A fitted model's guesses for possibly hypothetical materials:

| Formula | Space group | Method | θD [K] |
|---|---|---|---|
| Cu1 Rh2 Sc4 Zn1 | #166 | ML-r2SCAN | 341 |
| Cs6 Fe2 Se5 | #8 | ML-r2SCAN+U+rVV10 | 120 |